Machine-learning estimates, not calculations

With estimated r2SCAN+rVV10, we obtain for a lithium phosphate (100) [Pnma]/Cu$_{3}$AsS$_{4}$(110) [Pmn2$_{1}$] stack a work of separation of 0.28 J/m².

With estimated r2SCAN+rVV10, we obtain for a CoSn(0001) [P6/mmm]/tin telluride (111) [Fm-3m] stack (remark: this method failed a lab check: work of separation) a work of separation of 1.3 J/m².

With estimated r2SCAN+rVV10, we obtain for Pm-3n Cr3Si(100) on Pnnm PtGe2(101) a work of separation of 3.73 J/m².

Calculations on a chromium dioxide (110) [P4$_{2}$/mnm]/Zr$_{3}$Te(101) [I-4] stack with estimated r2SCAN+rVV10 yield a work of separation of 3.6 J/m².

With estimated r2SCAN+rVV10, we obtain for a NbRh$_{3}$(110) [Pm-3m]/barium titanate (110) [P4mm] stack (remark: this method failed a lab check: work of separation) a work of separation of 2.27 J/m².

Calculations on a NbPd$_{3}$(101) [I4/mmm]/lead telluride (100) [Fm-3m] stack with estimated r2SCAN+rVV10 (remark: this method failed a lab check: work of separation) yield a work of separation of 2.28 J/m².

With estimated r2SCAN+rVV10, we obtain for a MgCu$_{2}$(111) [Fd-3m]/scandium digermanide (021) [Cmcm] stack a work of separation of 2.69 J/m².

Calculations on Pm-3m FeRh(110) on I4/mmm Ba2ZrS4(001) with estimated r2SCAN+rVV10 (remark: this method failed a lab check: work of separation) yield a work of separation of 1.31 J/m².

Calculations on Ba(110) on Al-ended Ti3AlC2(0001) (312 MAX structure) with estimated r2SCAN+rVV10 (remark: this method has passed no lab check, and failed one on pairs that react) yield a work of separation of 1.6 J/m².

Calculations on CuZn(110) on InTaO4(−111) (wolframite structure) with estimated r2SCAN+rVV10 (remark: this method failed a lab check: a work of adhesion's change between two substrates) yield a work of separation of 1.06 J/m².

Calculations on an YCu$_{5}$(10-10) [P6/mmm]/PdCoO$_{2}$(01-12) [R-3m] stack with estimated r2SCAN+rVV10 yield a work of separation of 2.95 J/m².

Calculations on a Sc$_{3}$InN(111) [Pm-3m]/rubidium chloride (100) [Fm-3m] stack with estimated r2SCAN+rVV10 (remark: this method failed a lab check: work of separation) yield a work of separation of 0.72 J/m².